# ML estimates for materials that may not exist

AlAgPd4Pt3 [I4mm] by ML-r²SCAN → bulk modulus K 196 GPa
CrLu2O7 [Fdd2] by ML-r²SCAN → bulk modulus K 98 GPa
Cu2BaSnSe4 [Pmn21] by ML-r²SCAN → bulk modulus K 47 GPa
PtAuTl3 [P3m1] by ML-r2SCAN+rVV10 → bulk modulus K 57 GPa